Property summary for Zr₆Yb₂Tm₂Er₂O₂₁: ML-estimated tensile modulus, 230 GPa.